Formula, Space group, Method, Real part ε1 of the complex permittivity for 633 nm light
Ca2MgZrAg10, "I-4m2, no. 119", ML-r²SCAN, -11.5
CoIr5, Cmmm, ML-r²SCAN, -23.3
Ru4NiGa5, "P4/mmm, no. 123", ML-r²SCAN, 0.9
Ti2Ni2GeSb, "I-42d, no. 122", ML-r²SCAN, 19.2
InW, "Amm2, no. 38", ML-r²SCAN, 5.2
In3Mg3RhAu2, "P-62m, no. 189", ML-r²SCAN, -11.7
Sc7NS7, "F-43m, no. 216", ML-r²SCAN, 0.7
NiRuAu, "Ama2, no. 40", ML-r²SCAN, -16.6
BaCoMg2Ga, "P4/mmm, no. 123", ML-r²SCAN, 8.2
Zn3La2CuGa2Al, "Amm2, no. 38", ML-r²SCAN, -5.0
Y3Rh9Sn3Te2, P-62m, ML-r²SCAN, 1.2
CrMo, "Cmmm, no. 65", ML-r²SCAN, 5.7
Er2Ag2GeSi, "P3m1, no. 156", ML-r²SCAN, 10.6
Ba3La2Y3Sc2In7, "C2, no. 5", ML-r²SCAN, -0.9
Fe12NiSi3, "Pm-3m, no. 221", ML-r²SCAN, -2.7
Sr2RuCu, "R3m, no. 160", ML-r²SCAN+rVV10, -0.1
Zr4Mg3, "I4/mmm, no. 139", ML-r²SCAN, -5.8
Ca4In2Sn8Pd3Pt3, "Cmmm, no. 65", ML-r²SCAN, -2.9
BaNi3Ge2, "P6_3/mmc, no. 194", ML-r²SCAN, -2.3
Hf3TiN5, "P6_3/mmc, no. 194", ML-r²SCAN, 5.5
Ba3Ag3Ge8, "Immm, no. 71", ML-r²SCAN, 3.3
Tm12Hf10AlBi, "Cmmm, no. 65", ML-r²SCAN, -2.6
Ba2Cu4AlSi3, "P-4m2, no. 115", ML-r²SCAN, -3.5
La6In2CO, "Fm-3m, no. 225", ML-r²SCAN, -4.2